# Properties predicted by machine learning for materials that may not exist (not simulated directly)

Task: estimate the ML-r2SCAN+U and HSE06 result for BaMn(PO4)2 in P63/mmc, no. 194.
Answer: ε∞ 3.47

Q: What does ML-r2SCAN+rVV10 give for CdCN2(11-20) [R-3m] grown on Y2Si2O7(010) [C2/m] (remark: this method failed a lab check)?
A: The work of separation (WoS) is 1.40 J m-2.